ML-DFT (r2SCAN) predicts that the (001) surface plane of orthorhombic MgCoGaO4 (Imma) has an IP of 5.89 eV.

ML-r2SCAN+rVV10 gives the (0001) surface plane of rhombohedral Ca3EuBr8 (R-3m) an IP of 4.32 eV.

ML-DFT (r2SCAN) gives the (111) surface plane of tetragonal La2Sn2O5 (P-4m2) an IP of 4.31 eV.

ML-DFT (r2SCAN) gives the (212) surface of Ba2SmMgN3 (P4/mmm) (remark: 4f levels left out) an IP of 2.12 eV.